an ML model of a dielectric-dependent hybrid with spin–orbit coupling predicts that a β-Ga₁.₅In₀.₅O₃/β-Al₀.₂₅In₀.₂₅Ga₁.₅O₃ heterostructure, (001) orientation, at the in-plane lattice constant of β-In₀.₂₅Ga₁.₇₅O₃ (remark: this method failed a lab check) has a valence band lineup (β-In₀.₅Ga₁.₅O₃ measured from β-Al₀.₂₅In₀.₂₅Ga₁.₅O₃) of 0.04 eV. an ML model of a dielectric-dependent hybrid with spin–orbit coupling gives a Pb₀.₅Sr₀.₅TiO₃/Sr₀.₅Ba₀.₅TiO₃ heterostructure, (001) orientation, at the in-plane lattice constant of NdGaO₃ (remark: this method failed a lab check) a valence band lineup (Sr₀.₅Pb₀.₅TiO₃ measured from Ba₀.₅Sr₀.₅TiO₃) of 0.94 eV. an ML model of a dielectric-dependent hybrid with spin–orbit coupling predicts that a KTaO₃/BaSnO₃ heterostructure, (001) orientation, at the in-plane lattice constant of KTa₀.₂₅Nb₀.₇₅O₃ (remark: this method failed a lab check) has a valence band lineup (KTaO₃ measured from BaSnO₃) of 0.30 eV. an ML model of a dielectric-dependent hybrid with spin–orbit coupling gives SrHfO3/KTaO3 on Ba0.5Ca0.5Hf0.25Sn0.75O3(001) (remark: this method failed a lab check) a valence band lineup (SrHfO₃ measured from KTaO₃) of -0.37 eV. an ML model of a dielectric-dependent hybrid with spin–orbit coupling gives β-AlGaO3/β-In0.25Ga1.75O3 on β-Al0.25In0.5Ga1.25O3(−201) (remark: this method failed a lab check) a valence band lineup (β-AlGaO₃ measured from β-In₀.₂₅Ga₁.₇₅O₃) of -0.18 eV. an ML model of a dielectric-dependent hybrid with spin–orbit coupling gives a β-Ga₁.₂₅Al₀.₇₅O₃/β-Al₁.₂₅In₀.₂₅Ga₀.₅O₃ heterostructure, (010) orientation, at the in-plane lattice constant of β-Al₀.₂₅Ga₁.₇₅O₃ (remark: this method failed a lab check) a valence band lineup (β-Al₀.₇₅Ga₁.₂₅O₃ measured from β-Al₁.₂₅In₀.₂₅Ga₀.₅O₃) of 0.16 eV. an ML model of a dielectric-dependent hybrid with spin–orbit coupling predicts that a Na₀.₅K₀.₅NbO₃/BaTi₀.₅Zr₀.₅O₃ heterostructure, (001) orientation, at the in-plane lattice constant of BaTiO₃ (remark: this method failed a lab check) has a valence band lineup (K₀.₅Na₀.₅NbO₃ measured from BaZr₀.₅Ti₀.₅O₃) of 0.18 eV. an ML model of a dielectric-dependent hybrid with spin–orbit coupling gives a LaScO₃/BaSnO₃ heterostructure, (001) orientation, at the in-plane lattice constant of Ba₀.₅Pb₀.₅TiO₃ (remark: this method failed a lab check) a valence band lineup (LaScO₃ measured from BaSnO₃) of 0.71 eV. an ML model of a dielectric-dependent hybrid with spin–orbit coupling predicts that a NaTaO₃/KTaO₃ heterostructure, (001) orientation, at the in-plane lattice constant of Ba₀.₅Pb₀.₅TiO₃ (remark: this method failed a lab check) has a valence band lineup (NaTaO₃ measured from KTaO₃) of -0.01 eV. an ML model of a dielectric-dependent hybrid with spin–orbit coupling predicts that an YScO₃/SrTi₀.₇₅Hf₀.₂₅O₃ heterostructure, (001) orientation, at the in-plane lattice constant of SrTiO₃ (remark: this method failed a lab check) has a valence band lineup (YScO₃ measured from SrHf₀.₂₅Ti₀.₇₅O₃) of -0.04 eV. an ML model of a dielectric-dependent hybrid with spin–orbit coupling gives YLuO3/LaScO3 on NdScO3(001) (remark: this method failed a lab check) a valence band lineup (YLuO₃ measured from LaScO₃) of 0.42 eV. an ML model of a dielectric-dependent hybrid with spin–orbit coupling predicts that a β-AlGa₀.₇₅In₀.₂₅O₃/β-Ga₂O₃ heterostructure, (001) orientation, at the in-plane lattice constant of β-Al₀.₇₅Ga₁.₂₅O₃ (remark: this method failed a lab check) has a valence band lineup (β-AlIn₀.₂₅Ga₀.₇₅O₃ measured from β-Ga₂O₃) of -0.10 eV.